At the ML-HSE06 level, MgSc2S4 (Fd-3m) shows a predicted bandgap energy of 2.63 eV.